Estimates from a network trained on simulations for known or invented materials:

crystal & space group & case & method & remark & result \\
\hline
GaSb/GaAs₀.₆₂₅Sb₀.₃₇₅ interface (substrate: InAs₀.₁₈₇₅P₀.₈₁₂₅(110)) & - & - & ML-HSE06 with spin–orbit coupling & this method failed a lab check & valence-band edge of GaSb above that of GaAs₀.₆₂₅Sb₀.₃₇₅ 0.47 eV \\
K₃Y₂BiTeSe₃S₂ & No. 12 & - & ML-DFT-HSE06 & - & predicted bandgap energy 2.66 eV \\
perovskite dysprosium orthochromite (101) & - & from the bulk band edges & ML-DFT-HSE06 & 4f levels left out & ionization potential (IP) 5.79 eV \\
a-Fe₆₆Si₁₇B₁₂W₅ & - & - & ML-DFT-r2SCAN & a learned potential made the glass & ρ 7.68 g/cc \\
GaN(0001̄)/InP₃ interface & - & - & ML-r2SCAN with HSE06 band edges & this method failed a lab check & ΦBn 0.42 eV \\
non-crystalline Si₄₅B₂₂Co₃₃ & - & - & ML-DFT-r2SCAN & a learned potential made the glass & ρ 5.41 g/cc \\
non-crystalline Ge₄₂Si₅S₂₅Te₂₈ & - & - & ML-r2SCAN with HSE06's shift & a learned potential made the glass; this method failed a lab check & predicted optical band gap Eg from the Tauc plot 0.65 eV \\
AgHgInSe₃ & No. 8 & missing selenium atom & ML-DFT-HSE06 & further charges may be stable & acceptor level (0/−1) above Ev 0.51 eV \\
lithium indate & No. 227 & missing oxygen atom & ML-DFT-HSE06 & further charges may be stable & donor level (+1/0) above Ev 2.82 eV \\
amorphous W51Sr37Ta12 & - & - & ML-DFT-r2SCAN & a learned potential made the glass & ρ 8.62 g/cc \\
LiInSe2 & Pna21 & N on Se's site & ML-r2SCAN+rVV10 with HSE06 band edges & further charges may be stable & acceptor level (0/−1) above Ev 0.86 eV \\
Ba0.5Sr0.5TiO3/La0.5Bi0.5ScO3 on SrTiO3(001) & - & - & an ML model of a dielectric-dependent hybrid with spin–orbit coupling & this method failed a lab check & conduction-band edge of La₀.₅Bi₀.₅ScO₃ above that of Ba₀.₅Sr₀.₅TiO₃ 1.16 eV \\